an ML model of an optimally tuned hybrid with spin-orbit coupling predicts that TcK₃N₃ (#14) has an estimated band gap of 3.1 eV.
ML-HSEsol predicts that YK₃Sb₂ (#122) has an estimated band gap of 1.9 eV.